Estimated by a model fitted to DFT

We ran estimated r2SCAN+rVV10 on Pmn21 Cu3PSe4(010) on P-3m1 Nd2O3(0001) and found that its work of separation is 0.7 J/m².